Predictions of a model fitted to DFT for known or invented materials (not calculations)

With ML-r2SCAN with HSE06 band edges, we obtain for interstitial H in SiGe (P63/mmc) (in the growth that favours it most) (remark: further charges may be stable) a formation energy (E<sub>F</sub> = E<sub>g</sub>/2) of 1.95 eV.
With ML-r2SCAN+rVV10 with HSE06 band edges, we obtain for S on Se's site in Y2Se2S (C2/m) (in the growth that favours it most) (remark: further charges may be stable) a formation energy (E<sub>F</sub> = E<sub>g</sub>/2) of 0.08 eV.
Calculations on a Sb atom occupying an O lattice site (Sb<sub>O</sub>) in SnHf<sub>3</sub>O<sub>8</sub> (P2) (in the growth that favours it most) with ML-r2SCAN with HSE06 band edges (remark: further charges may be stable) yield a formation energy (E<sub>F</sub> = E<sub>g</sub>/2) of 4.85 eV.
With an ML model of the study of a defect (r2SCAN, against HSE06's band edges, with one trapped carrier's self-interaction removed), we obtain for a Si atom occupying a vanadium lattice site (Si<sub>V</sub>) in V<sub>2</sub>Zn<sub>2</sub>O<sub>7</sub> (C2/m) (remark: further charges may be stable) an E<sub>form</sub> (mid-gap Fermi level, growth conditions favoring the defect) of 0.97 eV.